Machine-learning estimates for possibly hypothetical materials (not first-principles results)

ML-r2SCAN meta-GGA run on La5AlZn3Ru7 [P63/m] finished: A_U = 0.72